Estimated by a model fitted to DFT

Within ML-r²SCAN+rVV10, Bi(0001)/MoC(10−10) (tungsten carbide structure) (remark: this method has passed no lab check, and failed one on pairs that react) is found to have a reversible work per unit area to separate the interface into two free surfaces of 0.89 J m⁻². Ce(111) on PtSi(210) (MnP structure) was studied in ML-r²SCAN+rVV10 (remark: this method has passed no lab check, and failed one on pairs that react), where its reversible work per unit area to separate the interface into two free surfaces equals 3.11 J m⁻².